Estimates, from a fitted model

For each compound: ML-estimated fundamental band gap [eV]; ML-estimated energy of formation [eV/atom]
KIn5PbO9 3.10 -1.80
SrBiBr5 2.86 -1.43
SiN0.1C0.9 2.82 -0.38
Rb0.98Cs0.02EuCl3 3.04 -2.57
AgCuHg0.25Cd0.75GeSe4 1.03 -0.35
C5.4B0.6H3SSe2 2.24 0.11
ZnC (space group Pbca) 1.85 0.24
Al0.25Cd0.75Sb0.1Te0.9 1.63 -0.49
GaAlS3 3.40 -1.20
Ba3Ta2TiO9 1.00 -3.32
Mg0.65Cd0.35Te0.5Se0.5 2.70 -1.02
La2Cu10Br3O17 1.87 -1.12
Eu(AlSe2)2 2.78 -1.51
Te2Y2O9 3.82 -2.35
Cs5.7Rb0.3MnS4 2.55 -1.28
Sr2GeTe2S2 1.49 -1.39